Estimates from a network trained on simulations for known or invented materials (not calculations).

| crystal | space group | system | method | γ_surf [J/m^2] |
|---|---|---|---|---|
| AgO2AsTe4 | I-4 | (210) surface | ML-r2SCAN+rVV10 | 0.24 |